{"formula": "SrRh₄Ge₃", "sg": "P4/mmm", "xc": "ML-DFT (PBEsol)", "elastic shear modulus [GPa]": 61}
{"formula": "Pt₁₅AgB₁₆", "sg": "Cm", "xc": "ML-DFT-LDA", "elastic shear modulus [GPa]": 61}
{"formula": "La₆Hf₃CuSb₃O₂₃", "sg": "Pmmm", "xc": "ML-r2SCAN and r2SCAN+rVV10", "ε(0)": 24.4}
{"formula": "(0001)-oriented OsAl₂ surface", "sg": "P6₂22", "xc": "ML-r2SCAN meta-GGA", "surface energy [J m-2]": 2.18}
{"formula": "non-crystalline Al–Te–O–N (34.1 at.% Al, 9.6 at.% Te, 28.1 at.% O and 28.1 at.% N)", "xc": "ML-r2SCAN+rVV10", "remark": "a learned potential made the glass", "mass density [g cm⁻³]": 3.94}
{"formula": "AuGe2Te4", "sg": "P-42m", "xc": "ML-r2SCAN meta-GGA", "remark": "without LO-TO splitting", "highest phonon wavenumber at q = 0 (without LO–TO splitting) [cm-1]": 202}
{"formula": "C₂₇H₄₁NO₈S", "sg": "P1", "xc": "ML-r2SCAN meta-GGA", "formation energy [eV/atom]": -0.27}
{"formula": "Sc7TaW12O48", "sg": "P1", "xc": "ML-r2SCAN meta-GGA", "conduction-band effective mass [m_e]": 2.40}
{"formula": "TbPO₄(110) (I4₁/amd) covered by SiSe₂(100) (Ibam)", "xc": "ML-r2SCAN+rVV10 with HSE06 band edges", "remark": "4f levels left out", "valence band discontinuity ΔE_v (positive if higher in SiSe₂) [eV]": 2.52}
{"formula": "ThNb₂O₇", "sg": "C2/m", "xc": "ML-HSE06 hybrid DFT", "optical permittivity ε_opt": 4.73}
{"formula": "CrB on Si(110), with segregated Ba", "xc": "ML-r2SCAN with HSE06 band edges", "remark": "this method failed a lab check", "Schottky barrier to the conduction band [eV]": 0.30}
{"formula": "ZrSi₂N₄", "sg": "P4₂/mcm", "xc": "ML-r2SCAN meta-GGA", "elastic shear modulus [GPa]": 111}